A fitted model's guesses for possibly hypothetical materials (not first-principles results):

AcCaGe3(150) slab (Cmcm)
functional: ML-DFT-r2SCAN
surface energy: 0.6 J/m²

Ga2O9Zn6(2-1-11) slab (P-31m)
functional: ML-r2SCAN+rVV10
ionization potential: 5.8 eV

RuPt3 (I4/mmm), Pt migration by the vacancy mechanism, path: the easiest
functional: ML-r2SCAN on a learned potential's paths
activation energy for migration: 1.5 eV

Cu7Rb2Sb2(0001) slab (P321)
functional: ML-r2SCAN+rVV10
work function φ: 2.0 eV

amorphous Co85P6Zr9
functional: ML-DFT-r2SCAN
remark: a learned potential made the glass
formation energy per atom: 0.0 eV per atom

BaBrCNS (P2_1/m)
functional: ML-r2SCANh
remark: without LO-TO splitting
highest optical phonon frequency at Γ: 2138 cm^-1

MgSe2(110)/t-ZrO2(101) junction
functional: ML-r2SCAN+rVV10 with HSE06 band edges
valence band offset (MgSe2 relative to ZrO2): 2.8 eV

amorphous gallium-germanium-antimony-selenium (24 at.% Ga, 12 at.% Ge, 5 at.% Sb and 59 at.% Se)
functional: ML-r2SCAN+rVV10
remark: a learned potential made the glass
Young's modulus E: 29 GPa

amorphous titanium-zirconium-silicon alloy (50 at.% Ti, 46 at.% Zr and 4 at.% Si)
functional: ML-DFT-r2SCAN
remark: a learned potential made the glass; the modulus is about 15% above a fully relaxed glass's
Young's modulus E: 77 GPa

ZrS2Br5 (C2/m)
functional: ML-r2SCAN+rVV10
hole mass: 4 mₑ

Pb3Ti electrode on HfO2, with 2 interfacial O atoms per nm²
functional: ML-DFT-r2SCAN
remark: a learned potential made the glass; this method failed a lab check
effective work function: 4.0 eV

amorphous Ni85H15 at 2.005 g/cm³
functional: ML-r2SCAN+rVV10
remark: a learned potential made the glass
formation energy per atom: 0.2 eV per atom